{"formula": "ordered CeHf0.8Ti1.2Ge3", "sg": "P1", "xc": "ML-r²SCAN", "phonon band centre [1/cm]": 161}
{"formula": "KAgV2O6", "sg": "C2/c", "xc": "ML-r²SCAN", "phonon band centre [1/cm]": 347}
{"formula": "BaNdBS4", "sg": "P21/m", "xc": "ML-r²SCAN", "phonon band centre [1/cm]": 243}
{"formula": "BaLaCuTe3", "sg": "Pnma", "xc": "ML-r2SCAN+rVV10", "phonon band centre [1/cm]": 95}